Learned estimates of DFT results for real and hypothetical materials (not calculations).

AgVO3(01-12) (space group R-3) by ML-r²SCAN → ionization potential (IP) 6.31 eV
Zr (space group P63/mmc), Ag at infinite dilution by ML-r²SCAN → solution energy relative to the elemental solute 0.29 eV
NaZnSb (space group P63mc), at 300 K by ML-r²SCAN → phonon thermal conductivity of the isotopically pure crystal 1.91 W m-1 K-1
Mg5Zn4O9 (space group P-3m1) by ML-r²SCAN → high-frequency dielectric constant 3.66
TaS4 (space group C2/c) by ML-r2SCAN+rVV10 (remark: without LO-TO splitting) → highest-frequency Γ mode without LO–TO splitting 529 cm⁻¹
Sr4AlBi4 (space group P42/nmc) by ML-r2SCAN+rVV10 → bulk modulus K 33.6 GPa
Nd2Mo3O12 (space group Fdd2) by ML-r²SCAN (remark: without LO-TO splitting) → highest-frequency Γ mode without LO–TO splitting 970 cm⁻¹
Hf3Sr deposited on a-HfO2 by ML-r²SCAN (remark: a learned potential made the glass; this method failed a lab check) → effective workfunction Φ_eff 3.25 eV
amorphous 44.9La2O3-33.3SrO-13ZnO-8.7HfO2 (mol%) by ML-r2SCAN+rVV10 (remark: a learned potential made the glass) → mass density 5.97 g/cc
Ba3Zn3In2 (space group Cmcm) by ML-r²SCAN → unscreened plasma frequency 2.32 eV
PrTl3(111) (space group Pm-3m) by ML-r²SCAN → γ_surf 0.61 J/m2
P4/nmm BiOBr(001)/P-3m1 MgI2(0001) interface by ML-r2SCAN+rVV10 (remark: this method failed a lab check) → ideal work of separation 0.20 J/m2
Lu4Mg3NiO10 (space group P4/mbm) by ML-r²SCAN → effective hole mass 3.7 mₑ
YCuO2 (space group P63/mmc) by ML-r2SCAN, quasi-harmonic to first order → α_V/3 at 300 K (r2SCAN) 2.7 10⁻⁶/K
crystalline Ti3Hf on amorphous ZrO2 by ML-r²SCAN (remark: a learned potential made the glass; this method failed a lab check) → effective workfunction Φ_eff 3.55 eV
Mg2Sc3Ga5Ir5 (space group Imm2) by ML-r²SCAN → G 56 GPa
SrP2Pd3S9 (space group Pbam) by ML-r²SCAN → effective hole mass 2.04 mₑ
Sb (space group P63/mmc), Sn at infinite dilution by ML-r²SCAN → solution energy relative to the elemental solute 0.07 eV
Ni3Be (space group Pnma), single Be ↔ Ni site swap, charge: 0 by ML-r²SCAN → formation energy of a close antisite pair 0.66 eV
VZr8Te15 (space group C2/m), (001) surface by ML-RPBE → DFT-RPBE adsorption energy E_ads of H 0.18 eV
CaHfO3/SrSnO3 heterojunction on KNbO3(001) by an ML model of a dielectric-dependent hybrid+SOC (remark: this method failed a lab check) → band offset CBM(SrSnO3) − CBM(CaHfO3) -2.50 eV
Mg4NiO5 (space group Immm) by ML-r2SCAN+U → bulk modulus K 174 GPa
ordered SnSe0.75S0.25(001) (space group P-1), from the bulk band edges by ML-HSE → ionization potential (IP) 4.76 eV
Sr2Al7AuCl4F24 (space group P-1) by ML-r²SCAN → formation enthalpy -3.44 eV atom⁻¹
Ca3SeS2 (space group P-3m1) by ML-HSE → estimated electronic band gap 3.03 eV
CsYSF2 (space group Cmcm) by ML-HSE → estimated electronic band gap 4.12 eV
Sr6As3Sb (space group P21/c) by ML-r2SCAN+rVV10 → electron effective mass m* 0.216 mₑ
ScHf3Co4(010) (space group Pmmm) by ML-RPBE → DFT-RPBE adsorption energy E_ads of H -0.78 eV
RbNiTi6N9 (space group P312) by ML-r²SCAN → bulk modulus K 140 GPa
amorphous 52.7Al2O3-29.1B2O3-18.2ZrO2 (mol%) by ML-r2SCAN+rVV10 (remark: a learned potential made the glass) → Young's modulus 118 GPa
ZnMoO4 (space group C2/m), N dopant on an O site by ML-r2SCAN with HSE06 band edges (remark: further charges may be stable) → (0/-) defect level above the top of the valence band 1.65 eV
Fe4B2Ir3O15 (space group P-1) by ML-r2SCAN+rVV10 → formation enthalpy -1.53 eV atom⁻¹